Approximate values from a learned model for materials that may not exist.

Crystal & Space group & System & Theory & Remark & Transition level above valence band (+1/0) [eV] \\
\hline
tysonite lanthanum fluoride & P-3c1, #165 & La$_\text{i}$ defect & ML-HSE06 & further charges may be stable & 7.85 \\
dmitryivanovite (monocalcium aluminate) & - & Ca$_\text{i}$ defect & ML-HSE06 & further charges may be stable & 6.21 \\
Hf$_3$MgSN$_4$ & Cmcm, #63 & Ge$_\text{N}$ defect & ML-r2SCAN with HSE06 band edges & further charges may be stable & 1.41 \\
AgSnO5As & C2/c, no. 15 & Ag-site Sr (Sr_Ag) & ML-HSE06 & further charges may be stable & 2.31 \\
AuPS$_4$ & P-1, #2 & Ba$_\text{Au}$ defect & ML-DD-RSH-CAM & further charges may be stable & 0.81 \\
Cs-Ca-Sn-Bi compound Cs$_2$Ca$_5$Sn$_3$Bi$_4$ & Cmc2$_1$, #36 & Sr$_\text{Cs}$ defect & ML-HSE06 & further charges may be stable & 0.56 \\
TaCsP2 & Pbca, no. 61 & vacancy on the P sublattice (V_P) & ML-r2SCAN+rVV10 with HSE06 band edges & further charges may be stable & 1.02 \\
IrSbSe & P213 & F on Se's site & ML-DD-RSH-CAM & further charges may be stable & 1.42 \\
Ag2CdSnS4 & Pmn21 & Tm on Ag's site & ML-HSE06 & further charges may be stable; 4f levels left out & 1.29 \\
KAcTe$_2$ (potassium actinium telluride) & Fd-3m, #227 & K$_\text{i}$ defect & ML-HSE06 & further charges may be stable & 2.30 \\
cadmium metaphosphate & C2/m, #12 & V$_\text{P}$ defect & ML-r2SCAN with HSE06 band edges & further charges may be stable & 1.66 \\
Zn3SnO5 & Pbcm & O vacancy & ML-DD-RSH-CAM & further charges may be stable & 3.35 \\
ZnV2O6 & C2/m & interstitial Li & ML-r2SCAN with HSE06 band edges & further charges may be stable & 2.77 \\
zincblende indium nitride & - & Sn$_\text{In}$ defect & ML-HSE06 & further charges may be stable & 0.47 \\
CaZrN$_2$ (calcium zirconium nitride) & R-3m, #166 & Nb$_\text{Zr}$ defect & ML-DD-RSH-CAM & further charges may be stable & 1.46 \\
MnMgTe2 & P-4m2 & Te on Mg's site & ML-r2SCAN+rVV10 with HSE06 band edges & further charges may be stable & 0.74 \\
AgCuCdSiTe$_4$ & I-4, #82 & In$_\text{Cd}$ defect & ML-HSE06 & further charges may be stable & 1.05 \\
MgZn$_7$O$_8$ (magnesium zinc oxide) & Cm, #8 & I$_\text{O}$ defect & ML-HSE06 & further charges may be stable & 2.78 \\
Zn$_2$Al$_2$O$_5$ (zinc aluminum oxide) & C2/m, #12 & Zn$_\text{Al}$ defect & ML-DD-RSH-CAM & further charges may be stable & 0.76 \\
antimony(III) oxyfluoride & Pnma, #62 & Cl$_\text{O}$ defect & ML-DD-RSH-CAM & further charges may be stable & 3.87 \\
magnesium molybdate & P2/c, #13 & Cl$_\text{O}$ defect & ML-r2SCAN with HSE06 band edges & further charges may be stable & 3.06 \\
K$_2$MgH$_4$ (potassium magnesium hydride) & I4/mmm, #139 & Te$_\text{Mg}$ defect & ML-r2SCAN with HSE06 band edges & further charges may be stable & 1.91 \\
Ca2ZnO3 & Cmc21 & Cu on Zn's site & ML-r2SCAN with HSE06 band edges & further charges may be stable & 1.17 \\
YCuTeS & P2$_1$/c, #14 & Y$_\text{Cu}$ defect & ML-HSE06 & further charges may be stable & 1.09 \\